Estimated by a model fitted to DFT

| formula | space group | case | method | remark | result |
|---|---|---|---|---|---|
| β-Si$_{3}$N$_{4}$ | P6$_{3}$/m | migration of the vanadium interstitial, singly positive | ML-estimated r2SCAN | - | migration barrier 0.6 eV |
| monoclinic HfO2 | - | Cd on Hf's site next to S on O's site | ML-estimated HSE06 | - | equilibrium binding energy at the host's own trapped hole's level 1.76 eV |
| zircon-type ZrSiO4 | I4_1/amd | interstitial vanadium diffusion, q=0 | ML-r2SCAN meta-GGA | - | migration barrier 0.81 eV |
| wurtzite ZnO | - | Ar interstitial carrying total charge 0 | ML-estimated r2SCAN | - | hopping barrier for long-range diffusion 0.78 eV |
| zinc-blende CdTe | - | complex of F at a site normally held by Te and the Te-on-Cd substitution at nearest-neighbour separation | estimated HSE06 | - | binding energy associated with F_Te(-1) + Te_Cd(0) → F_Te–Te_Cd(-1) 0.82 eV |
| alpha-Al2O3 | R-3c | complex of substitutional In on the Al sublattice and Li substituting for Al | estimated HSE06 | - | neutral complex dissociation energy 0.31 eV |
| wurtzite AlN | - | As on interstitial sites carrying total charge +1 | surrogate HSE06 | - | migration barrier 1.27 eV |
| Hf0.5Zr0.5O2 in hafnia's polar orthorhombic form, with Hf and Zr in alternate (001) planes | - | magnesium in place of one zirconium atom next to substitutional sulfur on the oxygen sublattice | ML-predicted HSE06 | shallow levels aren't counted | transition level for +4/+2 relative to the VBM 1.63 eV |
| quartz-type GeO2 | - | substitutional Sc on the Ge site directly beside F on the O sublattice | ML-estimated HSE06 | - | reaction energy gain for F_O(-1) + Sc_Ge(-1) → F_O–Sc_Ge(-2) -0.2 eV |
| Ga2O3 | C2/m | Ni migration by the interstitial mechanism, β-phase, charge +3 | surrogate r2SCAN | - | migration barrier 0.48 eV |
| α-quartz SiO2 | - | Sb at a Si site paired with a V_O vacancy | ML-estimated HSE06 | shallow levels aren't counted | position of the +2/+1 level above the VBM 0.61 eV |
| cuprite Cu2O | - | substitutional N on the O sublattice paired with Nb in place of one Cu atom | surrogate HSE06 | - | fixed-charge binding energy (q = +1) 1.7 eV |